Surrogate-model predictions

We ran ML-HSE06 on the nearest-neighbour configuration of the C monovacancy and one Pd atom in place of a host C atom in 3C-SiC (F-43m) and found that its binding energy (positive if they attract) (Fermi level at mid-gap) is 1.98 eV. When substitutional Si on the Hf sublattice beside Hf at an O site in monoclinic HfO2 is calculated with surrogate HSE06, the fixed-charge binding energy (q = +2) is 3.29 eV.